Neural-network predictions for possibly hypothetical materials

ML HfS2/NiTe2; ML-r2SCAN+rVV10; ideal work of separation (unrelaxed) 0.28 J m⁻²
ML α-In2Se3 (octahedral In down)/VS2; ML-r2SCAN+rVV10; ideal work of separation (unrelaxed) 0.25 J m⁻²
ML WSi2N4/TiC(100); ML-r2SCAN+rVV10; ideal work of separation (unrelaxed) 0.40 J m⁻²
ML PbI2/NbC(100); ML-r2SCAN+rVV10; ideal work of separation (unrelaxed) 0.35 J m⁻²
ML α-In2Se3 (octahedral In down)/Fe(110); ML-r2SCAN+rVV10; ideal work of separation (unrelaxed) 3.93 J m⁻²
ML BiOCl/Au(110); ML-r2SCAN+rVV10; ideal work of separation (unrelaxed) 0.44 J m⁻²
monolayer SnS on In(101); ML-r2SCAN+rVV10; ideal work of separation (unrelaxed) 0.50 J m⁻²
ML MoTe2/PtTe2; ML-r2SCAN+rVV10; ideal work of separation (unrelaxed) 0.28 J m⁻²
ML α-In2Se3 (tetrahedral In down)/TiN(100); ML-r2SCAN+rVV10; ideal work of separation (unrelaxed) 0.57 J m⁻²
ML SnSe/Pt(100); ML-r2SCAN+rVV10; ideal work of separation (unrelaxed) 2.66 J m⁻²
ML MoSe2/NiSi2(111); ML-r2SCAN+rVV10; ideal work of separation (unrelaxed) 0.39 J m⁻²
ML SnSe2/Ag(100); ML-r2SCAN+rVV10; ideal work of separation (unrelaxed) 1.10 J m⁻²
ML GeS/Ca2N; ML-r2SCAN+rVV10; ideal work of separation (unrelaxed) 2.28 J m⁻²
ML WS2/Nb2CS2; ML-r2SCAN+rVV10; ideal work of separation (unrelaxed) 0.33 J m⁻²
ML MoTe2/VN(100); ML-r2SCAN+rVV10; ideal work of separation (unrelaxed) 0.61 J m⁻²
ML MoTe2/Au(110); ML-r2SCAN+rVV10; ideal work of separation (unrelaxed) 0.91 J m⁻²
ML GaS/Re(10-10); ML-r2SCAN+rVV10; ideal work of separation (unrelaxed) 1.67 J m⁻²
ML SnO/HfTe2; ML-r2SCAN+rVV10; ideal work of separation (unrelaxed) 0.20 J m⁻²
ML α-In2Se3 (octahedral In down)/AuAl2(111); ML-r2SCAN+rVV10; ideal work of separation (unrelaxed) 1.39 J m⁻²
ML SnSe/ZrTe2; ML-r2SCAN+rVV10; ideal work of separation (unrelaxed) 0.34 J m⁻²
monolayer α-In2Se3 (octahedral In down) on Nb(110); ML-r2SCAN+rVV10; ideal work of separation (unrelaxed) 5.91 J m⁻²
monolayer SnS2 on Zn(0001); ML-r2SCAN+rVV10; ideal work of separation (unrelaxed) 0.52 J m⁻²
monolayer SnSe on ZrSiS; ML-r2SCAN+rVV10; ideal work of separation (unrelaxed) 0.39 J m⁻²
monolayer BiOCl on Mo(110); ML-r2SCAN+rVV10; ideal work of separation (unrelaxed) 0.89 J m⁻²
ML WSi2N4/Sb(01-12); ML-r2SCAN+rVV10; ideal work of separation (unrelaxed) 0.32 J m⁻²
ML BiOBr/AuIn2(111); ML-r2SCAN+rVV10; ideal work of separation (unrelaxed) 0.28 J m⁻²
ML ZrSe3/In(001); ML-r2SCAN+rVV10; ideal work of separation (unrelaxed) 0.81 J m⁻²
ML WSe2/VSe2; ML-r2SCAN+rVV10; ideal work of separation (unrelaxed) 0.31 J m⁻²
ML PbI2/Sb(0001); ML-r2SCAN+rVV10; ideal work of separation (unrelaxed) 0.19 J m⁻²
monolayer MoSi2N4 on V(110); ML-r2SCAN+rVV10; ideal work of separation (unrelaxed) 1.10 J m⁻²
ML GaS/Y(10-10); ML-r2SCAN+rVV10; ideal work of separation (unrelaxed) 6.24 J m⁻²
ML MoSSe (Se side down)/MoSi2(110); ML-r2SCAN+rVV10; ideal work of separation (unrelaxed) 0.77 J m⁻²